tetragonal Ge3O4 (space group P4_2/mbc); ML-r2SCAN; hole eff. mass 1.33 m_0
YNbTeO6 (space group P3); ML-r2SCAN; hole eff. mass 2.08 m_0